Rough figures, taken from calculations and perturbed at random.

Here the interfacial segregation energy relative to bulk In0.5Ga0.5As for Te in place of As or P at the interface of In0.5Ga0.5As on InP(001) (1.43×10¹⁴ per cm²) is given by approximate r2SCAN as 0.1 eV.
In approximate r2SCAN, the interfacial segregation energy relative to bulk GaN associated with Se in place of N at the interface of Al0.25Ga0.75N on GaN(0001) (2.85×10¹⁴ per cm²) is -0.05 eV.
The approximate r2SCAN energy of segregation from the silicon interior to the interface for a substitutional P impurity (Ge or Si site) at the Ge-on-Si(110) interface (0.8 × 10¹⁴ atoms per square centimeter) is 0.02 eV.
Property: interfacial segregation energy relative to bulk GaN; system: Be_Ga or Be_In at the In0.25Ga0.75N/GaN(0001) interface (0.95 × 10¹⁴ atoms per square centimeter); approximate r2SCAN value: about -0.2 eV.
With exchange and correlation described by approximate r2SCAN, the interfacial segregation energy relative to bulk AlN for Bi_N at the AlN/GaN(0001) interface (0.71 × 10¹⁴ atoms per square centimeter) is -1.79 eV.
The predicted energy of segregation from the silicon interior to the interface for Te substituting for Ge or Si at the Si0.5Ge0.5/Si(001) heterointerface (1.69 × 10¹⁴ atoms per square centimeter) (remark: the alloy is an ordered stand-in), using approximate r2SCAN, is about 0.01 eV.
When Ga in place of Al or In at the interface of In0.5Al0.5As on InP(001) (1.43×10¹⁴ per cm²) is treated with approximate r2SCAN, the interfacial segregation energy relative to bulk InP is about 0.00 eV.
